Estimated by a model fitted to DFT

tetragonal TaAs(001) on fcc Pd(111) was studied in surrogate r²SCAN+rVV10, where its work of separation W_sep equals 5.39 J m-2.

Within surrogate r²SCAN+rVV10, orthorhombic LaYO3(100) on orthorhombic Zn2SnO4(100) [spinel (110)] is found to have a work of separation W_sep of 1.84 J m-2.

Within surrogate r²SCAN+rVV10, cubic Laves phase YNi2(100) on cubic YMg(110) is found to have a work of separation W_sep of 2.62 J m-2.

Within surrogate r²SCAN+rVV10, cubic LiBr(100) on cubic ZnSe(100) is found to have a work of separation W_sep of 0.54 J m-2.